the cubic Cu3NbS4 (110)/hexagonal BN (0001) heterojunction was studied in ML-r2SCAN+rVV10 with HSE06 band edges, where its valence offset (film less substrate) equals 1.8 eV.
A (101) slab of Au6Zn2Ge (space group C2/m, no. 12) was studied in ML-r2SCAN, where its work function equals 4.8 eV.
Ti13Sb3 (space group Pmm2, no. 25) was studied in ML-r2SCAN, where its bulk modulus equals 116 GPa.
Within ML-r2SCAN+U, with HSE06's ε∞, MnIn2O5 (space group Cmcm, no. 63) is found to have a static dielectric constant of 14.
Within ML-r2SCAN+rVV10, AgPdSbSe3 (space group P212121, no. 19) (remark: without LO-TO splitting) is found to have a highest zone-center phonon frequency of 251 cm⁻¹.
Within ML-HSE06, a (001) slab of Ho2GeO5 (space group P21/c, no. 14) (from the bulk band edges) (remark: 4f levels left out) is found to have an ionization potential of 7.2 eV.
Within ML-HSE06, a (110) slab of Cs4Cu2AgF10 (space group Cmce, no. 64) (from the bulk band edges) is found to have an ionization potential of 6.0 eV.
the Li2SiO3 (100)/Nb (110) interface was studied in ML-r2SCAN+rVV10 with HSE06 band edges, where its electron barrier equals 2.1 eV.
amorphous (GeO2)0.516(ZnO)0.337(Ga2O3)0.053(SiO2)0.095 was studied in ML-r2SCAN+rVV10 (remark: a learned potential made the glass), where its Young's modulus equals 72 GPa.
the β-Al0.75Ga1.25O3/β-Al1.5In0.5O3 heterojunction grown on β-Al1.25Ga0.75O3(010) was studied in an ML model of a dielectric-dependent hybrid+SOC (remark: this method failed a lab check), where its electron barrier from the first layer into the second equals -0.1 eV.
Within ML-HSE06+SOC, the In0.1875Ga0.8125P/GaSb heterojunction grown on InP(001) (remark: this method failed a lab check) is found to have an electron barrier from the first layer into the second of 0.4 eV.
monolayer SnSe on WSi2(110) was studied in ML-r2SCAN+rVV10, where its unrelaxed work of separation equals 1.5 J/m².
amorphous (HfO2)0.86(TeO2)0.14 was studied in ML-r2SCAN+rVV10 (remark: a learned potential made the glass), where its Young's modulus equals 127 GPa.
Within ML-r2SCAN+rVV10, amorphous La62Al38 oxide (remark: a learned potential made the glass) is found to have a formation energy of -3.6 eV/atom.
Rb3YNb2O8 (space group P-3m1, no. 164) was studied in ML-r2SCAN, where its hole mass equals 5 m_e.
amorphous Si87Sc13 oxide was studied in ML-r2SCAN (remark: a learned potential made the glass), where its static dielectric constant equals 4.7.
Within ML-r2SCAN+U, Sr2LuMn2FeO9 (space group P-3c1) is found to have a hole mass of 1.6 m_e.
Within ML-r2SCAN with HSE06 band edges, a H interstitial defect in aluminium fluoride (AlF3) (space group R-3c, no. 167) (at the allowed chemical potentials that minimize its formation energy) (remark: further charges may be stable) is found to have a formation energy with Fermi level in mid gap of 2.1 eV.
the Y-terminated YB2 (11−21)/Cu (001) interface was studied in ML-r2SCAN+rVV10 (remark: this method failed a lab check), where its work of separation equals 2.6 J/m².
Cu4AuRh (space group C2/m, no. 12) was studied in ML-r2SCAN, where its plasma frequency equals 5.3 eV.
Within ML-r2SCAN+rVV10, trigonal BiPO4 (10-10) on top of cubic LiZnP (110) (remark: this method failed a lab check) is found to have a work of separation of 0.8 J/m².
Within ML-r2SCAN, the dilute limit of Y doping in zirconium (Zr) (space group P63/mmc, no. 194) is found to have a heat of solution from its element of 0.4 eV.
amorphous Al oxynitride with 74% N was studied in ML-r2SCAN with HSE06's shift (remark: a learned potential made the glass; this method failed a lab check), where its predicted Tauc gap equals 3.9 eV.
Within ML-r2SCAN+rVV10 with HSE06 band edges, the LiF (110)/Ag (111) interface is found to have an electron barrier of 6.1 eV.